Estimates for ideal, clean interfaces

Task: estimate the ML-predicted r2SCAN+rVV10 result for rhombohedral Ba2BiSbO6(01-12) on top of α-Mg3Sb2(10-11).
Answer: interfacial work of separation 1.05 J m-2

Task: estimate the ML-predicted r2SCAN+rVV10 result for Fm-3m BaO(100) on F-43m AlSb(110).
Answer: interfacial work of separation 0.46 J m-2